Estimates, from a fitted model

For each compound: ML-estimated ε_0; ML-estimated highest phonon frequency [wavenumbers]; ML-estimated forbidden gap [eV]; ML-estimated incompressibility [GPa]; ML-estimated dielectric constant ε_∞
trigonal P3S8 (P-3m1) is 6.2 645 3.03 10.2 4.86
GdHfPO6 is 12.8 1067 6.32 141 3.47
SmErO3 is 21.0 619 5.36 153 4.06
TaTiAuO6 is 33.8 857 2.32 175 5.8
Y3Sm2Sb6Cl3O15 is 15.2 654 2.72 75 4.53
Rb2Hg2S3O12 is 9.0 1263 3.86 34.9 2.82
KSbZnO4 is 7.8 778 3.60 59 2.88
Fe1.7Co0.3O3 is 20.4 660 1.93 210 6.5
Cs3IrCl7 is 5.5 342 1.52 12.7 3.11
BaTi0.91Zr0.09O3 is 212 631 3.27 122 5.3
Sr0.6La0.036TaZn1.4InO6.054 is 24.1 798 3.77 162 4.12
SrBHO3 is 8.1 2637 6.64 64 2.73
GdTiPO6 is 17.7 1113 3.78 125 3.90
LiGeB3O7 is 6.7 1297 6.23 87 2.73
YNbRuO6 is 22.6 809 1.18 157 5.9
Cs3AgAuBr3Cl4 is 8.3 314 1.71 14.7 5.3
AlBa2TaO6 is 19.4 787 4.58 171 4.18
MgZrNbTaO8 is 24.2 871 4.24 174 4.59
ZnCu2Si2O7 is 6.9 1032 3.20 113 3.10
rhombohedral Ba2.98Sr0.02LaNb3O12 (R-3) is 44.9 837 4.10 110 4.48
Ba2InNbLa0.0076Y0.0284O6.054 is 30.1 794 3.66 149 4.53
KTaSiO5 is 23.8 1147 4.56 91 3.28
CaO8Ta2Ti is 41.6 901 3.72 146 4.73
Li7SIO10 is 8.3 972 4.54 60 2.62
Ru2V2O7 is 26.7 733 0.12 240 12.7
Li2Cu0.7863Y0.1388Fe0.05O2 is 13.8 686 2.07 96 4.29
CrAg4P3S2O17 is 7.4 1408 3.13 57 3.01
BeGdCO4(OH) is 9.9 2330 6.40 97 3.13
Er2NiB8O16 is 8.0 1403 4.56 167 3.07
monoclinic Sr2Ba(BO3)2 (C2/m) is 10.0 1268 5.80 72 3.03
Nd4ZrSbP3O18 is 12.2 1046 4.98 124 3.35
V2Ba3S8 is 14.2 490 1.64 35.5 6.0